Estimates for ideal, clean interfaces

HfSi(210)/Hf3Ge2(100) by ML-r2SCAN+rVV10 -> interfacial work of separation 2.85 J/m2
RhSi(100)/LiRhO2(10-14) by ML-r2SCAN+rVV10 (remark: this method failed a lab check: work of separation) -> interfacial work of separation 1.9 J/m2
Fm-3m LaTe(100) on Pm-3m HoHg(111) by ML-r2SCAN+rVV10 -> interfacial work of separation 1.38 J/m2
CaO2(001)/Y6WO12(01-12) by ML-r2SCAN+rVV10 -> interfacial work of separation 1.03 J/m2
Mo3Ge(110)/YAg(110) by ML-r2SCAN+rVV10 -> interfacial work of separation 3.2 J/m2
LiI(100)/Ag2GeS3(100) by ML-r2SCAN+rVV10 -> interfacial work of separation 0.24 J/m2
ThP(100)/V(100) by ML-r2SCAN+rVV10 -> interfacial work of separation 3.35 J/m2
MoO3(100)/Mg2Si(110) by ML-r2SCAN+rVV10 -> interfacial work of separation 2.11 J/m2
Pm-3m Ni3Si(111) on P-3m1 PdTe2(0001) by ML-r2SCAN+rVV10 -> interfacial work of separation 1.78 J/m2
PtGe2(101)/ScPd3(100) by ML-r2SCAN+rVV10 -> interfacial work of separation 3.05 J/m2
Ga2Te5(100)/GaAs(111)A by ML-r2SCAN+rVV10 -> interfacial work of separation 0.73 J/m2
P21/c MoO2(10-1) on P4/mmm CoPt(100) by ML-r2SCAN+rVV10 -> interfacial work of separation 2.1 J/m2